## trigonal BaLi₃ZrInF₁₂ (P3₁), at 300 K
ML-r²SCAN results
isotopically pure lattice thermal conductivity: 1.20 W/m·K

## AuYO2 (R-3m), temperature: 300
ML-r²SCAN results
isotope-pure κ_ph at T = 300 K, averaged over directions (BTE, r2SCAN): 13.2 W/m·K

## tetragonal NaY(SO₄)₂ (I4̄), at 300 K
ML-r²SCAN results
isotopically pure lattice thermal conductivity: 2.82 W/m·K

## Rb2CuH18C24 (P-1), temperature: 300
ML-r²SCAN+rVV10 results
isotope-pure κ_ph at T = 300 K, averaged over directions (BTE, r2SCAN): 2.39 W/m·K

## orthorhombic Li₃Sc₅Te₇S₂ (I222)
ML-r²SCAN results
isotope-pure κ_ph at T = 300 K, averaged over directions (BTE, r2SCAN): 1.91 W/m·K

## BeAl10O16 (Cm), temperature: 300
ML-r²SCAN results
isotope-pure κ_ph at T = 300 K, averaged over directions (BTE, r2SCAN): 26.2 W/m·K

## trigonal Gd₂SnI₂ (P3̄m1), at 300 K
ML-r²SCAN+rVV10 results
isotopically pure lattice thermal conductivity: 3.8 W/m·K

## ZnWO4 (Fm-3m), at 300 K
ML-r²SCAN results
isotopically pure lattice thermal conductivity: 3.4 W/m·K

## orthorhombic Rb₂LiTaO₄ (C222₁), at 300 K
ML-r²SCAN results
isotopically pure lattice thermal conductivity: 0.73 W/m·K

## rhombohedral Bi₆SO₁₂ (R3̄)
ML-r²SCAN results
isotope-pure κ_ph at T = 300 K, averaged over directions (BTE, r2SCAN): 1.46 W/m·K

## trigonal C₁₆H₁₄N₂O₁₀ (P3̄m1), temperature: 300
ML-r²SCAN results
isotope-pure κ_ph at T = 300 K, averaged over directions (BTE, r2SCAN): 1.84 W/m·K

## orthorhombic LiAgIn₂Te₄ (P222₁)
ML-r²SCAN results
isotope-pure κ_ph at T = 300 K, averaged over directions (BTE, r2SCAN): 2.01 W/m·K

## orthorhombic SbOF₃ (Immm), at 300 K
ML-r²SCAN+U results
isotopically pure lattice thermal conductivity: 3.05 W/m·K

## orthorhombic Zn₄V₂O₇(O₃) (Imm2)
ML-r²SCAN results
isotope-pure κ_ph at T = 300 K, averaged over directions (BTE, r2SCAN): 2.74 W/m·K

## trigonal ScGaTeO₆ (P3̄1c), at 300 K
ML-r²SCAN results
isotopically pure lattice thermal conductivity: 11.0 W/m·K

## Ba2Cr2(B2O5)(BO3)2 (C2/c), at 300 K
ML-r²SCAN results
isotopically pure lattice thermal conductivity: 3.9 W/m·K

## In2HfO5 (Cmme), at 300 K
ML-r²SCAN results
isotopically pure lattice thermal conductivity: 6.2 W/m·K

## LiZrCoSn (F-43m)
ML-r²SCAN results
isotope-pure κ_ph at T = 300 K, averaged over directions (BTE, r2SCAN): 15.9 W/m·K

## rhombohedral Sm₆NpO₁₂ (R3̄)
ML-r²SCAN results
isotope-pure κ_ph at T = 300 K, averaged over directions (BTE, r2SCAN): 5.3 W/m·K

## rhombohedral Rb₂Sn(IO₃)₆ (R3̄), at 300 K
ML-r²SCAN results
isotopically pure lattice thermal conductivity: 1.22 W/m·K

## triclinic KRb₃As₂F₈ (P1), at 300 K
ML-r²SCAN+U results
isotopically pure lattice thermal conductivity: 0.47 W/m·K

## monoclinic ZrNbWN₅ (P2₁)
ML-r²SCAN results
isotope-pure κ_ph at T = 300 K, averaged over directions (BTE, r2SCAN): 10.8 W/m·K

## scheelite CaCrO₄
ML-r²SCAN results
isotope-pure κ_ph at T = 300 K, averaged over directions (BTE, r2SCAN): 3.5 W/m·K

## monoclinic CsRbAgIn₃Se₆ (C2/c), temperature: 300
ML-r²SCAN results
isotope-pure κ_ph at T = 300 K, averaged over directions (BTE, r2SCAN): 0.289 W/m·K

## tetragonal LaZnAsO (P4/nmm), at 300 K
ML-r²SCAN results
isotopically pure lattice thermal conductivity: 6.3 W/m·K

## monoclinic MnY₂Se₂S₂ (Cm), at 300 K
ML-r²SCAN results
isotopically pure lattice thermal conductivity: 2.08 W/m·K

## La3BiO6 (Cmc21)
ML-r²SCAN results
isotope-pure κ_ph at T = 300 K, averaged over directions (BTE, r2SCAN): 1.69 W/m·K

## cubic MgAl₆P₄Te₄ (F4̄3m), at 300 K
ML-r²SCAN results
isotopically pure lattice thermal conductivity: 14.0 W/m·K

## Cs3CaCd2In3S9 (C2/c), at 300 K
ML-r²SCAN results
isotopically pure lattice thermal conductivity: 0.57 W/m·K

## monoclinic Sn₄Au₂Se₃S₃ (Cc), temperature: 300
ML-r²SCAN+rVV10 results
isotope-pure κ_ph at T = 300 K, averaged over directions (BTE, r2SCAN): 0.45 W/m·K

## orthorhombic Y₃GdO₆ (Pnnm)
ML-r²SCAN results
isotope-pure κ_ph at T = 300 K, averaged over directions (BTE, r2SCAN): 3.7 W/m·K

## triclinic KAlTeS (P1)
ML-r²SCAN results
isotope-pure κ_ph at T = 300 K, averaged over directions (BTE, r2SCAN): 0.81 W/m·K